Estimates from a network trained on simulations for known or invented materials:

| Compound | Symmetry | Functional | Bulk modulus B [GPa] |
|---|---|---|---|
| orthorhombic Cs4Cu4P4Rh4S7O | Pnma | ML-r²SCAN+rVV10 | 47.6 |
| BaNb8Si9 | Cmcm | ML-DFT-LDA | 165 |
| cubic ScGeZn4 | F-43m | ML-r²SCAN | 91 |
| C12H15N3O7S | P21 | ML-r²SCAN | 14.1 |
| cubic La3Ir4Au13 | Pm-3n | ML-r²SCAN | 148 |
| HfAlGa2Mo4C3 | C2 | ML-r²SCAN | 202 |
| trigonal La5YBe2Ag6Pd | P-3m1 | ML-r²SCAN | 60 |
| Y2HfZn2 | P4/mbm | ML-r²SCAN | 72 |